PbGaTaO$_5$ (C2/c), point defect N$_{\mathrm{O}}$ | ML-hybrid DFT (HSE06) (remark: further charges may be stable) | E$_{CBM}$ - E(+1/0) 3.2 eV
amorphous Fe39B48W13 | ML-DFT (r2SCAN) (remark: a learned potential made the glass) | bond length averaged over all bonds 2.34 Å
Na$_2$MgSiO$_4$ (Pna2$_1$), absolute temperature 300 K | ML-DFT (r2SCAN) | phonon thermal conductivity for a grain size of 100 nm 1.9 W m⁻¹ K⁻¹
Ti$_6$Rh$_5$Ga (P$\bar{6}$m2) | ML-DFT (r2SCAN) | perceptual lightness L* 76
ScTa$_4$V (P$\bar{3}$m1) | ML-DFT (r2SCAN) | slope of ln(magnetic moment) vs. ln(volume) 3.0
Y$_3$MgCu$_3$ (Cmcm) | ML-DFT (r2SCAN) | longitudinal wave speed c$_L$ 4.1 km/s
Ti$_6$Ge$_8$Pd$_3$Pt$_4$ (C2/m) | ML-DFT (r2SCAN) | interband part of Im ε(ω) at a photon energy of 0.5 eV 51
Sr$_4$Pd$_2$Bi$_5$ (P2/m) | ML-r²SCAN+rVV10 | ħω_p,min 2.7 eV